Calculated results with some random noise added

approximate HSE06 run on wurtzite AlN, Ti atom occupying an Al site beside an O atom occupying a N site finished: binding energy (positive if they attract) (Fermi level at the valence band's top) = -0.88 eV
approximate HSE06 run on wurtzite GaN, first-neighbour pair formed by F substituting for N and one F atom in place of a host N atom finished: defect-pair binding energy for F_N(+2) + F_N(+2) → F_N–F_N(+4) = -1.41 eV
approximate HSE06 run on cubic GaAs, Mg_Ga-Si_As pair finished: binding energy (positive if they attract) (Mg_Ga(-1) + Si_As(-1) + 2 h⁺ → Mg_Ga–Si_As(0)) = 0.32 eV
approximate HSE06 run on polar orthorhombic HfO2, nearest-neighbour pair of Y at a site normally held by Hf and Ta at a site normally held by Hf (remark: some electrons of Ta_Hf–Y_Hf(-3) may be the host's own) finished: distance of the -1/-3 level below the conduction band = 0.9 eV
approximate HSE06 run on C [Fd-3m], carbon atom at an interstitial site beside arsenic in place of one carbon atom finished: charge-conserving binding energy for As_C(+1) + C_i(-1) → As_C–C_i(0) = 4.46 eV
approximate HSE06 run on MgO [Fm-3m], nearest-neighbour configuration of an empty Mg lattice site and a vacancy left by a missing O atom finished: +1/0 level, VBM-referenced = 0.65 eV
approximate HSE06 run on β-Ga2O3 [C2/m], Li at a site normally held by Ga as a nearest neighbour of S occupying one O site finished: binding energy of the complex formed via Li_Ga(-2) + S_O(0) → Li_Ga–S_O(-2) = 0.08 eV
approximate HSE06 run on bulk 2H-MoS2, H_i interstitial beside Ta at a Mo site finished: pair binding energy for a Fermi level at mid-gap = 0.68 eV
approximate HSE06 run on α-SnO [P4/nmm], In on the Sn sublattice as a nearest neighbour of a vacancy left by a missing Sn atom finished: binding energy (positive if they attract) (In_Sn(-1) + v_Sn(-2) → In_Sn–v_Sn(-3)) = -0.33 eV
approximate HSE06 run on BN [F-43m], Sc migration by the vacancy mechanism, zinc-blende, on B's site, paired with a vacancy of B, charge -3 finished: diffusion barrier (in all three dimensions) = 4.95 eV
approximate HSE06 run on α-quartz SiO2, Al_Si substitutional defect immediately neighbouring one K atom in an interstitial position finished: binding energy for all-neutral constituents = 7.54 eV
approximate r2SCAN run on β-Si3N4, interstitially diffusing Sn in charge state +2 finished: migration enthalpy (along [0 0 1]) = 0.18 eV
approximate HSE06 run on bixbyite In2O3 [Ia-3], N_O substitution finished: transition level above valence band (+4/+3) = 1.22 eV
approximate HSE06 run on CuAu-I ordered InGaAs2 [P-4m2], Si on In's site next to interstitial H, an ordered alloy finished: ε(+2/0) referenced to the valence band edge = 1.13 eV
approximate HSE06 run on zinc-blende ZnS [F-43m], Cl_S-Na_Zn complex finished: pair binding energy for a Fermi level at the conduction band's bottom = 0.39 eV
approximate HSE06 run on monoclinic ZrO2, interstitial H beside F replacing an O atom finished: binding energy (Fermi level at mid-gap) = -0.32 eV
approximate HSE06 run on rutile SnO2, N_O-Zn_Sn complex finished: E_C − ε(+2/0) = 0.22 eV
approximate r2SCAN run on SiGe, ordered as zinc blende (the real alloy is random), Mg in interstitial configuration in charge state +2 finished: rate-limiting migration barrier (in all three dimensions) = 1.31 eV
approximate HSE06 run on 4H-SiC, P on Si's site next to interstitial C finished: transition level above valence band (+3/+2) = 0.22 eV
approximate HSE06 run on HfZrO4 [Pc], nearest-neighbor pair of an Y atom occupying a Hf site and substitutional N on the O sublattice, an ordered alloy (remark: the host may rearrange around N_O–Y_Hf(+6); N_O–Y_Hf(+6) may not be converged; the host may rearrange around N_O(+5); N_O(+5) may not be converged; the host may rearrange around Y_Hf(+1)) finished: fixed-charge binding energy for N_O(+5) + Y_Hf(+1) → N_O–Y_Hf(+6) = 1.57 eV
approximate HSE06 run on diamond cubic Si [Fd-3m], Se on the Si site paired with Se replacing a Si atom finished: energy gain upon Se_Si(0) + Se_Si(0) → Se_Si–Se_Si(0) = 1.51 eV
approximate HSE06 run on rutile TiO2 [P42/mnm], F-on-O substitution adjacent to Mg at a site normally held by Ti (remark: sensitive to the host's soft mode; the host may rearrange around F_O–Mg_Ti(+1)) finished: transition level for +1/-1 relative to the VBM = 0.7 eV
approximate r2SCAN run on ZnTe [F-43m], Si migration by the interstitial mechanism, zinc-blende, charge +2 finished: energy barrier for diffusion (excluding formation) (in all three dimensions) = 1.1 eV
approximate HSE06 run on cubic Sc2O3, one Si atom in place of a host Sc atom and the H interstitial side by side finished: energy lowering upon pairing, Si_Sc(+1) + H_i(-1) → Si_Sc–H_i(0) = 0.05 eV